Machine-learning estimates for materials that may not exist (not calculations).

Nb(110) on Ta2B(101) (CuAl2 structure)
functional: ML-r2SCAN+rVV10
remark: this method failed a lab check
work of separation: 4.64 J/m²